Surrogate-model predictions

When the Ti-Ag pair (Ti_Hf–Ag_Hf) in monoclinic hafnium oxide is calculated with ML-estimated HSE06 (remark: shallow levels aren't counted), the E(+1/0) - E_VBM is 0.48 eV.

When P on Ce's site next to Ti on Ce's site in ceria (CeO2) (space group Fm-3m) is calculated with surrogate HSE06 (remark: shallow levels aren't counted), the E(−1/−2) - E_VBM is 3.24 eV.

When As on Be's site next to K on Be's site in wurtzite BeO (space group P63mc) is calculated with estimated HSE06 (remark: shallow levels aren't counted), the E(−2/−4) - E_VBM is 9.01 eV.

We ran surrogate HSE06 on the C-O pair (C_i–O_Ge) in diamond-cubic germanium (space group Fd-3m) (remark: shallow levels aren't counted) and found that its E(+1/0) - E_VBM is 0.12 eV.

When the vacancy-Cu pair (V_Ga–Cu_In) in CuAu-type In0.5Ga0.5As (an ordered alloy) is calculated with ML-HSE06, the binding energy E_b for Cu_In^0 + V_Ga^-1 + h⁺ ⇌ (Cu_In–V_Ga)^0 (> 0 is attractive) is 0.64 eV.

When the Cl-C pair (Cl_i–C_La) in rhombohedral lanthanum aluminate (space group R-3c) is calculated with ML-HSE06, the binding energy E_b for C_La^+1 + Cl_i^0 ⇌ (C_La–Cl_i)^+1 (> 0 is attractive) is 1.87 eV.

When Cl on Se's site next to Ti on Zn's site in zinc-blende ZnSe (space group F-43m) is calculated with surrogate HSE06, the binding energy E_b for Cl_Se^+1 + Ti_Zn^+2 ⇌ (Cl_Se–Ti_Zn)^+3 (> 0 is attractive) is -0.93 eV.

We ran ML-estimated HSE06 on the Zn-C pair (Zn_i–C_i) in B4 zinc oxide and found that its binding energy E_b for neutral defects (> 0 is attractive) is 0.78 eV.

When the N-Te pair (N_i–Te_N) in wurtzite gallium nitride is calculated with estimated HSE06 (remark: shallow levels aren't counted), the E(+1/0) - E_VBM is 1.7 eV.

When Sn migration by the interstitial mechanism in SiC (space group P63mc) (4H, charge +1) is calculated with ML-predicted r2SCAN, the migration barrier is 3.05 eV.

We ran ML-HSE06 on the La-Hf pair (La_Si–Hf_Si) in β-silicon nitride (remark: shallow levels aren't counted) and found that its E(−1/−2) - E_VBM is 5.02 eV.

We ran surrogate HSE06 on the F-Be pair (F_i–Be_W) in 2H-tungsten diselenide (remark: shallow levels aren't counted) and found that its E(−2/−3) - E_VBM is 1.15 eV.

We ran surrogate HSE06 on the complex formed by a native C interstitial and a substitutional vanadium impurity in cubic carbon (C) (space group Fd-3m) (remark: shallow levels aren't counted) and found that its E_CBM - E(−1/−2) is 0.31 eV.

We ran estimated r2SCAN on diffusion of Mg-site Re via Mg vacancies in rocksalt magnesium oxide (singly negative) and found that its migration barrier is 3.01 eV.

When Mg on Al's site next to interstitial vanadium (V, which isn't a vacancy) in theta-Al2O3 (space group C2/m) is calculated with ML-estimated HSE06 (remark: shallow levels aren't counted), the E_CBM - E(+1/0) is 2.51 eV.

We ran ML-estimated HSE06 on Lu on In's site next to O on P's site in zinc-blende InP (space group F-43m) and found that its binding energy E_b for Lu_In^0 + O_P^+1 ⇌ (Lu_In–O_P)^+1 (> 0 is attractive) is 0.52 eV.

We ran estimated HSE06 on the W-Ti pair (W_B–Ti_B) in h-boron nitride (space group P6_3/mmc) and found that its binding energy E_b for E_F at the CBM (> 0 is attractive) is 0.89 eV.

When Pd on Si's site next to Sn on Si's site in diamond cubic Si (space group Fd-3m) is calculated with ML-HSE06 (remark: shallow levels aren't counted), the E(0/−1) - E_VBM is 0.97 eV.

When the Li-Ga pair (Li_Zr–Ga_Hf) in monoclinic ordered Hf0.5Zr0.5O2 (space group Pc) (an ordered alloy) is calculated with estimated HSE06, the binding energy E_b for Ga_Hf^-1 + Li_Zr^-3 ⇌ (Ga_Hf–Li_Zr)^-4 (> 0 is attractive) is -0.18 eV.

We ran ML-predicted r2SCAN on migration of the Ga interstitial in bixbyite indium oxide (singly positive) and found that its migration barrier is 1.01 eV.

When migration of the Be interstitial in zincblende zinc sulfide (doubly positive) is calculated with ML-estimated HSE06, the migration barrier is 0.83 eV.

We ran ML-estimated HSE06 on Ga on O's site next to Ti on La's site in hexagonal La2O3 (space group P-3m1) (remark: shallow levels aren't counted) and found that its E(−1/−2) - E_VBM is 4.27 eV.

When the O-O pair (O_N–O_N) in wurtzite aluminum nitride is calculated with ML-estimated HSE06, the binding energy E_b for O_N^-1 + O_N^-1 ⇌ (O_N–O_N)^-2 (> 0 is attractive) is 0.33 eV.

When the Si-Ge pair (Si_O–Ge_Zr) in monoclinic zirconia is calculated with ML-HSE06, the binding energy E_b for Ge_Zr^0 + Si_O^-2 ⇌ (Ge_Zr–Si_O)^-2 (> 0 is attractive) is 2.03 eV.